Calculated results with some random noise added

Task: estimate the approximate HSE06 result for In on Hf's site next to Mg on Hf's site in monoclinic HfO2 (remark: the host may rearrange around In_Hf–Mg_Hf(0)).
Answer: binding energy (positive if they attract) (between neutral defects) 0.98 eV

Q: What does approximate HSE06 give for a Ca_Al substitution in α-Al2O3?
A: The CBM-referenced depth of ε(+2/+1) is 7.53 eV.